README: all listed values are machine-learned estimates of what the stated method would give and should not be cited as calculations or measurements. Some random noise has been added.

Next is the interface between Pd(001) and Si3N4(0001) (β-silicon nitride structure) containing Ti at 1/3 monolayer coverage (remark: this method failed its lab check), where estimated r2SCAN+rVV10 puts the relaxed interfacial work of separation at 2.57 J/m2.
In this work, the neutral binding energy (referenced to the two isolated neutral defects, positive if pairing is favoured) for Mo at an interstitial site in the first coordination shell of S at an interstitial site in 4H-SiC at the estimated HSE06 level is 3.7 eV.
In this work, the work of separation (relaxed, with the impurity staying on whichever surface gives the lower energy) for the interface between Bi(0001) and Sc-ended aluminium diboride-type ScB2(0001) containing S at a coverage of 2.14 ML (remark: this method has passed no lab check, and failed one on pairs that react) at the estimated r2SCAN+rVV10 level is 0.5 J/m².
This section concerns TiN(001) (rock salt structure) coated with Pd(001), with 9.8 Ti atoms per square nanometre at the boundary (remark: this method has passed no lab check, and failed one on pairs that react), whose impurity-modified work of separation in estimated r2SCAN+rVV10 is 3.8 J/m2.
Method: estimated HSE06; property: binding energy (cost of moving the two defects far apart, all species neutral); structure: an extra Ru atom between lattice sites next to substitutional Mo in Si; value: 1.9 eV.
